Rough figures, taken from calculations and perturbed at random.

Entry for Ge/Cd0.375Mg0.625S0.875Se0.125 on Ge(110): approximate HSE06+SOC Ev(Ge) - Ev(Cd0.375Mg0.625S0.875Se0.125) = 2.15 eV.
[approximate HSE06+SOC] The Ev(CdTe) - Ev(Cd0.5Mg0.5Te) for the CdTe/Cd0.5Mg0.5Te interface, pseudomorphic on CdTe(001) is 0.3 eV.
Density functional theory with approximate dielectric-dependent hybrid+SOC puts the Ev(La0.5Bi0.5AlO3) - Ev(SrZr0.5Ge0.5O3) for the La0.5Bi0.5AlO3/SrZr0.5Ge0.5O3 interface, pseudomorphic on LSAT(001) at about 0.90 eV.
We report the approximate HSE06+SOC Ev(In0.75Al0.1875Ga0.0625P) - Ev(In0.9375Ga0.0625As0.5625P0.4375) for the In0.75Al0.1875Ga0.0625P/In0.9375Ga0.0625As0.5625P0.4375 interface, pseudomorphic on InP(001) as -0.26 eV.
The table lists the approximate HSE06+SOC Ev(GaSb) - Ev(In0.1875Ga0.8125As0.25Sb0.75) for the GaSb/In0.1875Ga0.8125As0.25Sb0.75 interface, pseudomorphic on GaSb(110) as about -0.05 eV.
System: the AlAs0.5Sb0.5/In0.5625Al0.4375As interface, pseudomorphic on InP(001); functional: approximate HSE06+SOC; Ev(AlAs0.5Sb0.5) - Ev(In0.5625Al0.4375As): 0.08 eV.
Here the Ev(AlN) - Ev(Al0.375Ga0.625N) for the AlN/Al0.375Ga0.625N interface, pseudomorphic on GaN(0001) (remark: this method failed a lab check: barrier for holes) is given by approximate HSE06+SOC as -0.17 eV.
In the case of the AlAs0.4375P0.5625/GaP interface, pseudomorphic on GaP(001), the Ev(AlAs0.4375P0.5625) - Ev(GaP) from approximate HSE06+SOC is -0.01 eV.
The value we adopt for the approximate HSE06+SOC Ev(In0.3125Al0.6875As0.5625P0.4375) - Ev(In0.5625Al0.4375P) of the In0.3125Al0.6875As0.5625P0.4375/In0.5625Al0.4375P interface, pseudomorphic on GaAs(001) is 0.2 eV.
With approximate HSE06+SOC, the Ev(GaAs0.8125P0.1875) - Ev(GaAs) for the GaAs0.8125P0.1875/GaAs interface, pseudomorphic on GaAs(001) is 0.06 eV.
Within the approximate HSE06+SOC approximation, the Ev(Al0.375Ga0.625As0.5625Sb0.4375) - Ev(In0.125Ga0.875As0.5625Sb0.4375) for Al0.375Ga0.625As0.5625Sb0.4375/In0.125Ga0.875As0.5625Sb0.4375 on InP(001) takes the value about -0.18 eV.
